The (011) surface plane of Co₃Si (Cmcm) was studied in ML-BEEF-vdW, on RPBE's structures, where its energy of adsorption Ead of hydrogen at the BEEF-vdW level equals -0.50 eV.

Within ML-RPBE, the (221) surface plane of Zr₆ZnSn (Pm3̄) is found to have a RPBE adsorption energy of Cl of -2.62 eV.